According to ML-DD-RSH-CAM, a hydrogen interstitial in Mo2RuSe4 in P-1, triclinic (remark: further charges may be stable) has an E(1+/0) - E_VBM of 0.81 eV. At the ML-HSE06 level, scandium substituting for copper in NbCu3S4 in P-43m, cubic (remark: further charges may be stable) shows an E(1+/0) - E_VBM of 1.71 eV. At the ML-r2SCAN+rVV10 with HSE06 band edges level, germanium substituting for phosphorus in Ca2BaP2 in P-3m1, trigonal (remark: further charges may be stable) shows an E(1+/0) - E_VBM of 0.45 eV. At the ML-DD-RSH-CAM level, sulfur substituting for radium in OsCeRa2O6 in R-3m, rhombohedral (remark: further charges may be stable) shows an E(1+/0) - E_VBM of 0.84 eV. At the ML-DD-RSH-CAM level, an oxygen-site vacancy in InYBaO4 in I-4, tetragonal (remark: further charges may be stable) shows an E(1+/0) - E_VBM of 3.69 eV. According to ML-HSE06, a nitrogen-site vacancy in W2YLaN6 in Pc, monoclinic (remark: further charges may be stable) has an E(1+/0) - E_VBM of 1.74 eV. At the ML-r2SCAN with HSE06 band edges level, bismuth substituting for potassium in NbKB2O6 in Pmn2_1, orthorhombic (remark: further charges may be stable) shows an E(1+/0) - E_VBM of 4.23 eV. According to ML-HSE06, antimony substituting for germanium in Cu2BaGeS4 in P3_121, trigonal (remark: further charges may be stable) has an E(1+/0) - E_VBM of 1.22 eV. At the ML-DD-RSH-CAM level, oxygen on the antimony site in Sc3SbO3 in C2/m, monoclinic (remark: further charges may be stable) shows an E(1+/0) - E_VBM of 0.26 eV. At the ML-HSE06 level, interstitial O in Gd6TeO12 in R-3 (remark: further charges may be stable) shows an E(1+/0) - E_VBM of 0.83 eV. According to ML-HSE06, Al on Zn's site in CaZn2As2 in P-3m1 (remark: further charges may be stable) has an E(1+/0) - E_VBM of 1.29 eV. At the ML-r2SCAN with HSE06 band edges level, Si on Zn's site in Ag2ZnSiS4 in Pmn21 (remark: further charges may be stable) shows an E(1+/0) - E_VBM of 1.18 eV. At the ML-r2SCAN+rVV10 with HSE06 band edges level, bromine substituting for sulfur in HfS2 in P6_3/mmc, hexagonal (remark: further charges may be stable) shows an E(1+/0) - E_VBM of 1.85 eV. According to ML-DD-RSH-CAM, lanthanum substituting for mercury in AlHg2AgS4 in I-42m, tetragonal (remark: further charges may be stable) has an E(1+/0) - E_VBM of 1.95 eV. At the ML-r2SCAN with HSE06 band edges level, an oxygen-site vacancy in Na2CsBO3 in Pmmn, orthorhombic (remark: further charges may be stable) shows an E(1+/0) - E_VBM of 2.90 eV. At the ML-r2SCAN with HSE06 band edges level, a lithium interstitial in Li3PO3S in Cm, monoclinic (remark: further charges may be stable) shows an E(1+/0) - E_VBM of 4.87 eV. At the ML-DD-RSH-CAM level, a nitrogen-site vacancy in MoN2 in Fd-3m, cubic (remark: further charges may be stable) shows an E(1+/0) - E_VBM of 1.29 eV. According to ML-r2SCAN with HSE06 band edges, Zr on La's site in La2SiO5 in P21/c (remark: further charges may be stable) has an E(1+/0) - E_VBM of 5.25 eV. According to ML-r2SCAN with HSE06 band edges, copper substituting for vanadium in V2Zn2O7 in C2/c, monoclinic (remark: further charges may be stable) has an E(1+/0) - E_VBM of 1.18 eV. According to ML-r2SCAN with HSE06 band edges, silicon substituting for aluminum in AlN in P6_3mc, hexagonal (remark: further charges may be stable) has an E(1+/0) - E_VBM of 5.37 eV. According to ML-HSE06, an oxygen-site vacancy in ZnFeO2 in R-3m, rhombohedral (remark: further charges may be stable) has an E(1+/0) - E_VBM of 0.80 eV. According to ML-DD-RSH-CAM, palladium on the copper site in PdCuBiSe3 in P2_12_12_1, orthorhombic (remark: further charges may be stable) has an E(1+/0) - E_VBM of 0.48 eV. At the ML-r2SCAN with HSE06 band edges level, molybdenum substituting for oxygen in Pd5Sr6O15 in C2, monoclinic (remark: further charges may be stable) shows an E(1+/0) - E_VBM of 1.47 eV. At the ML-r2SCAN with HSE06 band edges level, potassium substituting for bismuth in hexagonal antiperovskite BiBa3N (remark: further charges may be stable) shows an E(1+/0) - E_VBM of 0.66 eV.